Estimated by a model fitted to DFT

{"compound": "3C-silicon carbide", "space_group": "#216", "system": "complex of an interstitial Fe atom and C-site N (Fe_i–N_C)", "method": "surrogate hybrid DFT (HSE06)", "binding energy of the complex for neutral defects (isolated defects minus complex) [eV]": 0.17}
{"compound": "monoclinic ZrO2", "space_group": "P21/c", "system": "Se on O's site next to interstitial O", "method": "estimated hybrid DFT (HSE06)", "binding energy of the complex for Se_O[+4] + O_i[+2] -> (Se_O-O_i)[+6] (isolated defects minus complex) [eV]": 0.47}
{"compound": "o-hafnia", "space_group": "#29", "system": "complex of Hf-site Lu and Hf-site Ba (LuHf–BaHf)", "method": "ML-hybrid DFT (HSE06)", "binding energy of the complex for neutral defects (isolated defects minus complex) [eV]": 0.54}
{"compound": "wurtzite gallium nitride", "system": "complex of an interstitial Li atom and an interstitial Be atom (Li_i–Be_i)", "method": "ML-hybrid DFT (HSE06)", "binding energy of the complex for Be_i[+2] + Li_i[+1] + 2 e⁻ -> (Be_i-Li_i)[+1] (isolated defects minus complex) [eV]": -0.13}
{"compound": "diamond cubic silicon", "space_group": "#227", "system": "complex of interstitial Si and an interstitial N atom (Si_i–N_i)", "method": "ML-predicted hybrid DFT (HSE06)", "binding energy of the complex for neutral defects (isolated defects minus complex) [eV]": 3.02}